Surrogate-model predictions

According to ML-HSE06, Ba on Zr's site next to Ta on Si's site in zircon, ZrSiO4 has a complex binding energy, Ba_Zr(+1) + Ta_Si(+1) → Ba_Zr–Ta_Si(+2) of 0.06 eV. At the ML-HSE06 level, the I_O-V_O pair in charge state +1 in litharge-type SnO shows a migration barrier of 2.76 eV. At the estimated HSE level, a pair made of a phosphorus atom occupying a carbon lattice site and a vanadium atom occupying a carbon lattice site in 4H-SiC (P6$_3$mc) (remark: shallow levels aren't counted) shows a (2+/+) double donor level above the valence band of 1.53 eV. At the ML-HSE06 level, K(i) in the +1 charge state in ZrO2 (P42/nmc) (tetragonal) shows a long-range migration barrier of 1.59 eV. According to ML-predicted r2SCAN, the interstitial Ni atom, q = +2 in zinc-blende GaSb has an energy barrier for diffusion (excluding formation) of 0.53 eV. At the ML-HSE06 level, mobile interstitial N, q = +1 in rhombohedral LaAlO3 shows a diffusion barrier of 1.9 eV. At the ML-predicted r2SCAN level, Co_Si with a neighbouring V_Si in TiSi2 (C54) shows a long-range migration barrier of 1.28 eV. According to estimated r2SCAN, S migration by the interstitial mechanism in Si3N4 (P63/m) (β-phase, charge +2) has a rate-limiting migration barrier of 0.66 eV. At the estimated HSE06 level, substitutional Re on the Si sublattice paired with a H_i interstitial in α-quartz SiO2 shows a reaction energy gain for Re_Si(0) + H_i(0) → Re_Si–H_i(0) of 2.49 eV. According to surrogate HSE06, Nb on Al's site next to interstitial Mn in wurtzite AlN (P63mc) (remark: shallow levels aren't counted) has a transition level above valence band (0/-1) of 4.94 eV. At the estimated HSE06 hybrid DFT level, iron at an interstitial site neighboring vanadium at an interstitial site in cubic CeO₂ shows a binding energy (positive if they attract) (Fe_i(0) + vanadium_i(0) → Fe_i–vanadium_i(0)) of 0.71 eV. At the ML-r2SCAN level, As migration by the interstitial mechanism in HfSiO4 (I41/amd) (zircon-type, charge +1) shows a hopping barrier for long-range diffusion of 0.69 eV. According to ML-predicted HSE06, the As_Hf-W_Hf complex in monoclinic HfO2 (P21/c) has a binding energy (positive if they attract) (As_Hf(-1) + W_Hf(+1) → As_Hf–W_Hf(0)) of 0.52 eV. At the ML-estimated HSE06 level, Al on Y's site next to Ti on Y's site in cubic Y2O3 (Ia-3) shows a binding energy of the neutral pair of 0.29 eV. At the ML-HSE06 level, the Ba_Zn-Cr_i complex in crystalline InGaZnO4, with Ga and Zn ordered in rows shows a binding energy (positive if they attract) (Ba_Zn(0) + Cr_i(0) → Ba_Zn–Cr_i(0)) of 0.21 eV. According to ML-HSE06, In on Ga's site next to interstitial Li in monoclinic Ga2O3 has a fixed-charge binding energy for In_Ga(0) + Li_i(+1) → In_Ga–Li_i(+1) of 0.03 eV. According to surrogate HSE06, an extra, interstitial Cr atom paired with an extra, interstitial Na atom in rutile (TiO2) has a fixed-charge binding energy (q = +2) of 0.05 eV. At the ML-HSE06 level, As on the Si site next to Ge substituting for Si in Si-I shows a defect-pair binding energy for As_Si(+1) + Ge_Si(0) → As_Si–Ge_Si(+1) of -0.01 eV. At the ML-HSE06 level, iron on the gallium site next to substitutional zirconium on the gallium sublattice in wurtzite GaN shows an energy gain upon Fe_Ga(-1) + Zr_Ga(+1) → Fe_Ga–Zr_Ga(0) of 0.71 eV. At the surrogate r2SCAN level, Cd on Ti moving with a neighbouring V_Ti in TiC (Fm-3m) (rock-salt) shows a kinetic barrier to long-range diffusion of 4.83 eV. At the ML-HSE06 level, a nearest-neighbor pair of an extra, interstitial Na atom and Si replacing a Sn atom in rutile SnO2 shows a binding energy (positive if they attract) (Si_Sn(0) + Na_i(+1) → Si_Sn–Na_i(+1)) of 0.35 eV. At the ML-HSE06 hybrid DFT level, the complex formed by Cl in an interstitial position and vanadium in an interstitial position in AlAs shows a pairing energy (energy cost of separating the pair) for Cl$_\text{i}^{+1}$ + vanadium$_\text{i}^{+2}$ -> (Cl$_\text{i}$–vanadium$_\text{i}$)$^{+3}$ of -0.26 eV. According to ML-predicted HSE06, Ti on the Si sublattice in the first coordination shell of the F_O substitutional defect in orthorhombic Si2N2O has a binding energy associated with F_O(+1) + Ti_Si(0) → F_O–Ti_Si(+1) of 0.6 eV. At the ML-estimated HSE06 level, a vacancy left by a missing Sr atom and a single Ga atom replacing Sr on neighbouring sites in tetragonal SrTiO3 (I4/mcm) shows a binding energy of the complex formed via Ga_Sr(+1) + v_Sr(-2) → Ga_Sr–v_Sr(-1) of 0.14 eV. At the estimated r2SCAN level, Ge(Zn) diffusing via V(Zn) [-2] in zinc-blende ZnSe shows a diffusion barrier of 1.6 eV. At the surrogate HSE06 level, Ga on O's site next to P on La's site in A-La2O3 shows a binding energy of the +5 complex of 1.21 eV. At the ML-estimated HSE06 level, the Zn-on-In substitution directly beside the Fe-on-In substitution in zinc-blende InP (F-43m) (remark: shallow levels aren't counted) shows a E(-1/-2) − E_VBM of 1.04 eV. According to estimated HSE06, a Zn atom occupying a Ge site beside an In_Ge substitution in germanium has a binding energy when E_F lies at mid-gap of -0.64 eV. According to ML-predicted HSE06, interstitially diffusing Cu in the +1 charge state in WSe2 (bulk 2H) has a migration energy of 0.6 eV. According to ML-HSE06, a S atom occupying an O site next to a Cu interstitial in rock-salt MgO has a binding energy (positive if they attract) (Fermi level at the valence band's top) of -0.88 eV. According to ML-estimated r2SCAN, Co_i, q = +1 in bixbyite Sc2O3 has a migration barrier of 1.36 eV. According to ML-HSE06, the Fe_B-Sn_B complex in BN (F-43m) (remark: shallow levels aren't counted) has a position of the +2/+1 level above the VBM of 0.15 eV.